compound & space group & system & functional & remark & result \\
\hline
MgAlSbTe & R3m & - & ML-r2SCAN+rVV10 & - & average lattice thermal conductivity κ$_L$ at 300 K without isotope scattering (Boltzmann transport equation, r2SCAN) 18.8 W/(m K) \\
CdZnGe$_2$AsP$_3$(10$\bar{2}$) surface & P1 & from the bulk band edges & ML-HSE & - & VBM depth below vacuum 5.43 eV \\
amorphous hafnium aluminum oxynitride (Hf$_{0.6}$Al$_{0.4}$O$_{1.494}$N$_{0.204}$) & - & - & ML-r2SCAN+rVV10 & a learned potential made the glass & volumetric mass density 7.58 g/cc \\
V in Ir at 600 K & - & - & ML-r²SCAN & - & Gibbs energy of GB segregation -0.14 eV \\
Co5Ru3 & Pbam & - & ML-r²SCAN & - & electrical resistivity at 300 K 30.3 micro-ohm cm \\
a-SiBNH (atomic ratio Si:B:N:H = 31:23:19:27, ρ = 2.102 g/cm³) & - & - & ML-r²SCAN & a learned potential made the glass & total dielectric constant (electronic + ionic) 10.0 \\
AlGe$_4$ & P$\bar{1}$ & - & ML-r²SCAN & - & formation energy per atom 0.03 eV/atom \\
cubic Fe (100) on tetragonal Zr$_3$GeO$_8$ (001) & - & - & ML-r2SCAN+rVV10 with HSE06 band edges & this method failed a lab check & electron injection barrier 1.48 eV \\
Cu$_2$Cd$_2$O$_5$ & I4$_1$/amd & - & ML-r²SCAN & - & total (electronic + ionic) dielectric constant 11.9 \\
interface between crystalline Cr$_3$Hf and a-Al$_2$O$_3$ & - & - & ML-r²SCAN & a learned potential made the glass; this method failed a lab check & WF_eff 3.62 eV \\
La$_3$AlN & Pm$\bar{3}$m & - & ML-r²SCAN & - & estimated band-gap energy 0.00 eV \\
amorphous silicon lanthanum aluminum oxynitride (Si$_{0.61}$La$_{0.32}$Al$_{0.07}$O$_{1.099}$N$_{0.471}$) & - & - & ML-r²SCAN & a learned potential made the glass & estimated energy gap including band tails 3.33 eV \\
Sc$_3$RuSi$_3$ & C2/m & - & ML-r²SCAN & - & unscreened plasma frequency 2.18 eV \\
amorphous Hf82Si15Nb3 oxide & - & - & ML-r2SCAN+rVV10 & a learned potential made the glass & Young's modulus of elasticity 132 GPa \\
rhombohedral CdCN$_2$ (01$\bar{1}$2)/cubic CoAl$_2$O$_4$ (100) heterointerface & - & - & ML-r2SCAN+rVV10 with HSE06 band edges & - & valence band offset (CdCN$_2$ relative to CoAl$_2$O$_4$) 0.52 eV \\
Ba$_4$MgTe$_5$(0001) surface & R$\bar{3}$m & from the bulk band edges & ML-r2SCAN+rVV10 & - & VBM depth below vacuum 5.03 eV \\
AlB2-type YSi$_2$ (10$\bar{1}$1) on defect chalcopyrite ZnIn$_2$Se$_4$ (001) & - & - & ML-r2SCAN+rVV10 with HSE06 band edges & this method failed a lab check & electron injection barrier 0.47 eV \\
hexagonal Tc (0001) on cubic Mg$_3$NF$_3$ (100) & - & - & ML-r2SCAN+rVV10 with HSE06 band edges & this method failed a lab check & electron injection barrier 2.38 eV \\
CuAu (101)/ThO$_2$ (110) (fluorite type) stack & - & - & ML-r2SCAN+rVV10 with HSE06 band edges & - & electron injection barrier 3.58 eV \\
interface between ErBi and InP (001) & - & - & ML-r²SCAN & - & interfacial energy -0.28 J/m2 \\
Sr$_2$RaSn$_3$O$_9$ & P2$_1$2$_1$2$_1$ & - & ML-r²SCAN & - & hole effective mass 5.9 m₀ \\
Nb$_4$N & I4/m & - & ML-HSE & - & estimated band-gap energy 0.00 eV \\
Pd5Ag2Li2 & P-1 & - & ML-r²SCAN & - & B$_0$ 119 GPa \\
AuAlSi & F$\bar{4}$3m & - & ML-r²SCAN & - & B$_0$ 115 GPa \\